Estimates for ideal, clean interfaces

compound, theory, remark, W_sep [J/m2]
NdMg2(100) covered by TiAl(001), estimated r2SCAN+rVV10, -, 2.79
F-43m TiNiSn(100) on Pnma CaH2(001), estimated r2SCAN+rVV10, -, 1.68
hexagonal CdSe(11-20) covered by NiAs(10-10), estimated r2SCAN+rVV10, this method failed a lab check: work of separation, 0.45
SmSI(0001) covered by Po(100), estimated r2SCAN+rVV10, this method failed a lab check: work of separation, 0.25
TaP(103) covered by HfSi(001), estimated r2SCAN+rVV10, -, 2.46
Ta3B2(110) covered by Au(111), estimated r2SCAN+rVV10, -, 4.17
I4/mmm Ca4Sb2O(001) on Cmcm SnSe(010), estimated r2SCAN+rVV10, -, 0.57
ThTe(110) covered by NdCd(111), estimated r2SCAN+rVV10, -, 1.64